# Neural-network predictions for possibly hypothetical materials

| Compound | Symmetry | Functional | mh* [m0] |
|---|---|---|---|
| GaScMgO4 | Aem2 | ML-r2SCAN | 2.5 |